Surrogate-model predictions for known or invented materials (not calculations):

We ran ML-HSE06 hybrid DFT on the (213̄1) facet of hexagonal Mn₅Pt₃O₁₃ [P6₃/m, No. 176] (from the bulk band edges) and found that its ionization energy is 6.61 eV.

We ran ML-HSE06 hybrid DFT on the (010) facet of orthorhombic K₅AlO₄ [Pca2₁, No. 29] (from the bulk band edges) and found that its ionization energy is 2.78 eV.